crystal, symmetry, functional, interband ε2 (3 eV)
IrZn₁₂TiSm₃, P-4m2, ML-r2SCAN, 13.0
Mo₁₀YLa, Pmmm, ML-r2SCAN, 22.1